Approximate values from a learned model (not simulated directly).

[ML-r2SCAN+rVV10] P-3m1 PtSe2(0001) on Pm-3m TiIr3(110) (remark: this method failed a lab check): work per unit area to separate the interface into two free surfaces = 2.24 J/m²
[ML-r2SCAN+rVV10] P3̄m1 ThCu₂P₂(0001)/R3̄m Ba₃As₂O₈(011̄2) interface (remark: this method failed a lab check): work per unit area to separate the interface into two free surfaces = 0.64 J/m²
[ML-r2SCAN+rVV10] Fm3̄m LiF(100)/P4̄2₁m BaS₃(100) interface (remark: this method failed a lab check): work per unit area to separate the interface into two free surfaces = 0.23 J/m²
[ML-r2SCAN+rVV10] Pmmn Cu₃Sn(100)/P6₃mc PbI₂(0001) [4H polytype] interface (remark: this method failed a lab check): work per unit area to separate the interface into two free surfaces = 0.28 J/m²